Learned estimates of DFT results for real and hypothetical materials (not simulated directly):

[an ML model of a learned potential] amorphous Ge33Si20Ga12Se35: dens. = 4.36 g/cm³
[an ML model of a learned potential] amorphous Ge8Si7Ga9Se76: dens. = 3.96 g/cm³
[an ML model of a learned potential] melt-quenched amorphous As27Ge20Se5Si18Te30: dens. = 4.63 g/cm³
[an ML model of a learned potential] melt-quenched amorphous Si0.42La0.3Ta0.16Ti0.12O1.93: dens. = 4.69 g/cm³
[an ML model of a learned potential] melt-quenched amorphous Si0.84Ta0.16OxNy (N/(N+O) = 0.34): dens. = 3.52 g/cm³
[an ML model of a learned potential] amorphous As11Si25Te64: dens. = 4.55 g/cm³
[an ML model of a learned potential] melt-quenched amorphous Al0.57Mg0.24Si0.13Ti0.06O1.475: dens. = 2.83 g/cm³
[an ML model of a learned potential] a-Ga77Sb23: dens. = 5.09 g/cm³
[an ML model of a learned potential] melt-quenched amorphous S45Sb39Se16: dens. = 4.38 g/cm³
[an ML model of a learned potential] melt-quenched amorphous Si0.87Y0.13OxNy (N/(N+O) = 0.14): dens. = 2.71 g/cm³
[an ML model of a learned potential] melt-quenched amorphous As31Ge27Se42: dens. = 4.42 g/cm³
[an ML model of a learned potential] melt-quenched amorphous Ge21Sb3Se76: dens. = 4.04 g/cm³
[an ML model of a learned potential] melt-quenched amorphous Si0.72Al0.17Ta0.11O1.97: dens. = 2.79 g/cm³
[an ML model of a learned potential] amorphous Se70Y22Al8 oxynitride with 33% N: dens. = 4.21 g/cm³
[an ML model of a learned potential] amorphous Ta56Ti28Si16 oxide: dens. = 5.30 g/cm³
[an ML model of a learned potential] melt-quenched amorphous Sr0.56Si0.38Ta0.06O1.47: dens. = 4.09 g/cm³